tetragonal dichromium boride
functional: ML-r²SCAN
compression modulus: 316 GPa

Ac(100) [Fm-3m]/CaF2(110) [Fm-3m] interface
functional: ML-r2SCAN+rVV10
remark: this method failed a lab check
work of separation: 0.68 J/m2